CoSn/a-HfSiO$_{4}$
functional: ML-r²SCAN
remark: a learned potential made the glass
unrelaxed W$_{ad}$: 0.2 J m⁻²

Fe$_{3}$Si/a-HfSiO$_{4}$
functional: ML-r²SCAN
remark: a learned potential made the glass
unrelaxed W$_{ad}$: 1.0 J m⁻²

Ni3Ga on amorphous HfO2 with 4.5 O/nm² between them
functional: ML-r²SCAN
remark: a learned potential made the glass
unrelaxed W$_{ad}$: 2.6 J m⁻²

crystalline NbTcN$_{2}$/a-ZrO$_{2}$, with 7 interfacial O atoms per nm²
functional: ML-r²SCAN
remark: a learned potential made the glass
unrelaxed W$_{ad}$: 4.0 J m⁻²

Nb$_{3}$Pb/a-HfO$_{2}$
functional: ML-r²SCAN
remark: a learned potential made the glass
unrelaxed W$_{ad}$: 1.0 J m⁻²

Ba$_{3}$Ca/a-Al$_{2}$O$_{3}$
functional: ML-r²SCAN
remark: a learned potential made the glass
unrelaxed W$_{ad}$: 2.5 J m⁻²

crystalline Hf$_{3}$WC$_{4}$/a-HfO$_{2}$
functional: ML-r²SCAN
remark: a learned potential made the glass
unrelaxed W$_{ad}$: 2.1 J m⁻²

Mg$_{3}$Be/a-HfO$_{2}$, with 2 interfacial O atoms per nm²
functional: ML-r²SCAN
remark: a learned potential made the glass
unrelaxed W$_{ad}$: 2.7 J m⁻²

BeSc on amorphous Al2O3
functional: ML-r²SCAN
remark: a learned potential made the glass
unrelaxed W$_{ad}$: 3.9 J m⁻²

crystalline V$_{3}$Ru/a-ZrO$_{2}$
functional: ML-r²SCAN
remark: a learned potential made the glass
unrelaxed W$_{ad}$: 3.6 J m⁻²

crystalline Ir$_{3}$Bi/a-ZrO$_{2}$
functional: ML-r²SCAN
remark: a learned potential made the glass
unrelaxed W$_{ad}$: 0.8 J m⁻²

W$_{3}$Ti/a-SiO$_{2}$
functional: ML-r²SCAN
remark: a learned potential made the glass
unrelaxed W$_{ad}$: 2.5 J m⁻²

InNb/a-HfO$_{2}$
functional: ML-r²SCAN
remark: a learned potential made the glass
unrelaxed W$_{ad}$: 0.6 J m⁻²

Sr3Ir on amorphous SiO2
functional: ML-r²SCAN
remark: a learned potential made the glass
unrelaxed W$_{ad}$: 2.4 J m⁻²

crystalline RhTa/a-Al$_{2}$O$_{3}$, with 4.5 interfacial O atoms per nm²
functional: ML-r²SCAN
remark: a learned potential made the glass
unrelaxed W$_{ad}$: 2.6 J m⁻²

largely disordered PdY/a-HfO$_{2}$
functional: ML-r²SCAN
remark: a learned potential made the glass
unrelaxed W$_{ad}$: 3.7 J m⁻²